At the ML-r²SCAN+U level, Mg13Cd2Zn3Ni3O21 (Cm) shows an energy gain of the FM state over the most stable alternative spin configuration of -37 meV per magnetic atom.
At the ML-r2SCAN level, Y2ScFeGe3 (C2/m) shows an energy gain of the FM state over the most stable alternative spin configuration of -62 meV per magnetic atom.
At the ML-r2SCAN level, Zn2Fe17 (Cm) shows an energy gain of the FM state over the most stable alternative spin configuration of 59 meV per magnetic atom.
According to ML-r2SCAN, NaIrGa6 (P4/mmm) has an energy gain of the FM state over the most stable alternative spin configuration of 0 meV per magnetic atom.
According to ML-r²SCAN+U, magnesium orthovanadate (R-3m) has an energy gain of the FM state over the most stable alternative spin configuration of -1 meV per magnetic atom.
At the ML-BEEF-vdW level, Ru3NbFe4Co2Al2 (Cm) shows an energy gain of the FM state over the most stable alternative spin configuration of -3 meV per magnetic atom.
According to ML-r2SCAN, Sr4Mn3O10 (I4/mmm) has an energy gain of the FM state over the most stable alternative spin configuration of -77 meV per magnetic atom.
According to ML-r2SCAN, La49TmMn2Ge9 (P-62m) (remark: 4f moments left out) has an energy gain of the FM state over the most stable alternative spin configuration of -10 meV per magnetic atom.
At the ML-HSE06 level, MgV3O7 (Pmmn) shows an energy gain of the FM state over the most stable alternative spin configuration of -5 meV per magnetic atom.
At the ML-r2SCAN level, SnSi22O44(CrO4) (C2) shows an energy gain of the FM state over the most stable alternative spin configuration of 1 meV per magnetic atom.
According to ML-r²SCAN+U, manganese orthotitanate (P21/c) has an energy gain of the FM state over the most stable alternative spin configuration of -42 meV per magnetic atom.
According to ML-r2SCAN, Co(SCeN)2 (C2/m) has an energy gain of the FM state over the most stable alternative spin configuration of -11 meV per magnetic atom.